At the ML-r2SCAN+rVV10 level, Fm-3m Al(100) on Pm-3n V3Ge(100) (remark: this method failed a lab check) shows an interfacial work of separation of 3.41 J m⁻².

At the ML-r2SCAN+rVV10 level, beryllium oxide (10-10) (P63mc) on top of BaMg2Sb2 (10-11) (P-3m1) (remark: this method failed a lab check) shows an interfacial work of separation of 0.60 J m⁻².

According to ML-r2SCAN+rVV10, ZrMo2 (111) (Fd-3m) on top of CuNbO3 (021) (C2/m) (remark: this method failed a lab check) has an interfacial work of separation of 3.65 J m⁻².

According to ML-r2SCAN+rVV10, lanthanum fluoride selenide (10-10) (P63/mmc) on top of tetraindium triselenide (010) (Pnnm) (remark: this method failed a lab check) has an interfacial work of separation of 0.35 J m⁻².

At the ML-r2SCAN+rVV10 level, iron monosilicide (110) (P213) on top of indium antimonide (110) (F-43m) (remark: this method failed a lab check) shows an interfacial work of separation of 1.83 J m⁻².

According to ML-r2SCAN+rVV10, XeF3 (010) (P21/c) on top of lead titanate (100) (P4mm) (remark: this method failed a lab check) has an interfacial work of separation of 0.89 J m⁻².

According to ML-r2SCAN+rVV10, palladium (111) (Fm-3m) on top of 4H silicon carbide (0001)A (remark: this method failed a lab check) has an interfacial work of separation of 4.19 J m⁻².

At the ML-r2SCAN+rVV10 level, Fm-3m Cs2SnCl6(110) on R-3c Al2O3(01-12) (remark: this method failed a lab check) shows an interfacial work of separation of 0.32 J m⁻².

At the ML-r2SCAN+rVV10 level, platinum silicide (100) (Pnma) on top of tetrapalladium sulfide (001) (P-421c) (remark: this method failed a lab check) shows an interfacial work of separation of 3.91 J m⁻².

According to ML-r2SCAN+rVV10, Pm-3m CuAu3(110) on F-43m LiZnN(110) (remark: this method failed a lab check) has an interfacial work of separation of 1.92 J m⁻².

According to ML-r2SCAN+rVV10, trititanium aluminide (10-10) (P63/mmc) on top of indium monoselenide (0001) (R3m) (remark: this method failed a lab check) has an interfacial work of separation of 1.99 J m⁻².

At the ML-r2SCAN+rVV10 level, AlGaAs2 (112) (P-4m2) [zincblende (110)] on top of silica (01-11) (P3221) (remark: this method failed a lab check) shows an interfacial work of separation of 1.15 J m⁻².

According to ML-r2SCAN+rVV10, nickel monosilicide (011) (Pnma) on top of rubidium selenide (111) (Fm-3m) (remark: this method failed a lab check) has an interfacial work of separation of 0.59 J m⁻².

At the ML-r2SCAN+rVV10 level, zinc sulfide (110) (F-43m) on top of Ir4Si5 (001) (P21/m) (remark: this method failed a lab check) shows an interfacial work of separation of 1.32 J m⁻².

At the ML-r2SCAN+rVV10 level, cobalt disulfide (100) (Pa-3) on top of Ta3S2 (010) (Aem2) (remark: this method failed a lab check) shows an interfacial work of separation of 0.46 J m⁻².

At the ML-r2SCAN+rVV10 level, Fm-3m KCl(100) on P42/mnm SnO2(101), fit 2 (remark: this method failed a lab check) shows an interfacial work of separation of 0.56 J m⁻².

According to ML-r2SCAN+rVV10, Fm-3m CsF(100) on I-43d Bi4Ge3O12(110) (remark: this method failed a lab check) has an interfacial work of separation of 0.55 J m⁻².

According to ML-r2SCAN+rVV10, PrMg2 (111) (Fd-3m) on top of SrMg2Sb2 (0001) (P-3m1) (remark: this method failed a lab check) has an interfacial work of separation of 1.27 J m⁻².

According to ML-r2SCAN+rVV10, Immm RbO(001) on Fd-3m MgAl2O4(100), fit 2 (remark: this method failed a lab check) has an interfacial work of separation of 0.54 J m⁻².

According to ML-r2SCAN+rVV10, yttrium disilicide (10-10) (P6/mmm) on top of BiCuS2 (001) (Pnma) (remark: this method failed a lab check) has an interfacial work of separation of 0.91 J m⁻².

According to ML-r2SCAN+rVV10, P31c Si3N4(10-10) on I4/mmm Sr4As2O(001) (remark: this method failed a lab check) has an interfacial work of separation of 1.99 J m⁻².

At the ML-r2SCAN+rVV10 level, copper dialuminide (110) (I4/mcm) on top of BST50 (100) (I4mm) [perovskite (110)] (remark: this method failed a lab check) shows an interfacial work of separation of 1.58 J m⁻².

According to ML-r2SCAN+rVV10, Pm-3m Sr3SnO(100) on P4mm PbTiO3(100) (remark: this method failed a lab check) has an interfacial work of separation of 1.88 J m⁻².

At the ML-r2SCAN+rVV10 level, beryllium telluride (100) (F-43m) on top of potassium manganese fluoride (100) (Pm-3m) (remark: this method failed a lab check) shows an interfacial work of separation of 1.23 J m⁻².